formula; symmetry; functional; remark; estimated band gap [eV]
Y2SnSe5; Amm2; ML-r2SCAN+rVV10; -; 0.22
Eu2Mg2Ge3; C2/m; ML-r2SCAN meta-GGA; -; 0.00
PbZn12Mg56Nd2; I4/mmm; ML-r2SCAN meta-GGA; 4f levels left out; 0.00
TaRh; Immm; ML-r2SCAN meta-GGA; -; 0.00